Machine-learning estimates, not calculations

When the first-neighbour pair formed by S on the C sublattice and S substituting for C in 4H-SiC is calculated with ML-estimated HSE06, the binding energy (positive if they attract) (between neutral defects) is 0.27 eV.
We ran ML-HSE06 on the Ga interstitial immediately neighbouring Ga at an interstitial site in β-Ga2O3 and found that its energy gain upon Ga_i(+1) + Ga_i(+1) + 2 e⁻ → Ga_i–Ga_i(0) is 0.69 eV.
We ran estimated HSE06 on a complex of Ge at a Si site and an extra, interstitial Ni atom in diamond cubic Si and found that its charge-conserving binding energy for Ge_Si(0) + Ni_i(0) → Ge_Si–Ni_i(0) is -0.07 eV.
When substitutional C on the O site adjacent to an extra F atom between lattice sites in polar orthorhombic HfO2 is calculated with ML-estimated HSE06, the complex binding energy for total charge -3 is 0.01 eV.
When the Hf_Al-In_Al pair in w-AlN is calculated with ML-estimated HSE06, the binding energy (positive if they attract) (between neutral defects) is 0.14 eV.